Properties predicted by machine learning for possibly hypothetical materials (not calculations).

ML-DFT-r2SCAN run on Ba2Sr4Lu3Ga3S15 [P-1] finished: mean lattice thermal conductivity with one isotope of each element at 300 K by the Boltzmann equation in r2SCAN = 1.2 W/(m K)
ML-r²SCAN+U run on barium strontium manganese oxide BaSr₂MnO₅ [I4/mcm], absolute temperature 300 K finished: isotopically pure lattice thermal conductivity = 2.0 W/(m K)
ML-r²SCAN+rVV10 run on magnesium selenide (MgSe) [P4₂/mnm], absolute temperature 300 K finished: isotopically pure lattice thermal conductivity = 10 W/(m K)
ML-r²SCAN+U run on RbNaPuCl6 [P-31c], at 300 K finished: isotopically pure lattice thermal conductivity = 0.6 W/(m K)
ML-DFT-r2SCAN run on calcium tin sulfide CaSnS₂ [P1] finished: mean lattice thermal conductivity with one isotope of each element at 300 K by the Boltzmann equation in r2SCAN = 1.5 W/(m K)
ML-DFT-r2SCAN run on gadolinium niobium oxide Gd₂NbO₅ [Cm], absolute temperature 300 K finished: isotopically pure lattice thermal conductivity = 5 W/(m K)
ML-r²SCAN+U run on indium niobium oxide InNb₃O₉ [C2/c], absolute temperature 300 K finished: isotopically pure lattice thermal conductivity = 1.8 W/(m K)
ML-r²SCAN+rVV10 run on Sr₃La₄Sc₂Se₄S₈ [P2₁], absolute temperature 300 K finished: isotopically pure lattice thermal conductivity = 1.3 W/(m K)